Learned estimates of DFT results for materials that may not exist.

Tl3CeBi2Se6 in C2/m by ML-r2SCAN+rVV10 => formation energy -0.85 eV per atom
ReGe2 in I4/mmm, (101) surface by ML-r2SCAN => work function 4.67 eV
amorphous W3Se77Te20 by ML-r2SCAN (remark: a learned potential made the glass) => static dielectric constant 14.3
BaGaAlO4 in C2 by ML-r2SCAN => mean linear thermal expansion at 300 K 7.7 ppm/K
Au2SnS3 in P1 by ML-r2SCAN+rVV10 => estimated band gap 1.12 eV
InVO4 in I4_1/amd, (112) facet by ML-r2SCAN => ionization potential 7.96 eV
TlBr(110)/4H SiC(0001)A by ML-r2SCAN+rVV10 (remark: this method failed a lab check) => work of separation 1.43 J/m²
β-AlxIn1−xGaO3 (x = 0.75)/β-Al0.5In0.25Ga1.25O3 heterojunction (substrate: β-Ga2O3(001)) by an ML model of a dielectric-dependent hybrid + spin-orbit coupling (remark: this method failed a lab check) => electron barrier from the first layer into the second -0.24 eV
SrVAsO6 in P312 by ML-r2SCAN (remark: without LO-TO splitting) => highest zone-center phonon frequency 740 cm⁻¹
LiMgBeGe2P7 in P3 by ML-r2SCAN => bulk modulus 60 GPa
Sc7Ti21Nb2NO28 in P3m1 by ML-r2SCAN, quasi-harmonic to first order => mean linear thermal expansion at 300 K by r2SCAN 7.5 10⁻⁶/K
monolayer TiS3/Zn(10-10) interface by ML-r2SCAN+rVV10 with HSE06 band edges (remark: this method failed a lab check) => electron barrier 0.21 eV
Tm2Ta2ZnGe2Au in C2, (10-1) surface by ML-r2SCAN => surface energy 1.64 J/m²
HfNi2Ga/AlGaAs2(001) stack by ML-r2SCAN => interface energy 0.70 J/m²
V2NiO6 in C2/c by ML-HSE06 => electronic permittivity 4.00
amorphous Al45In33Sb22 oxide by ML-r2SCAN with HSE06's shift (remark: a learned potential made the glass; this method failed a lab check) => estimated Tauc gap 3.17 eV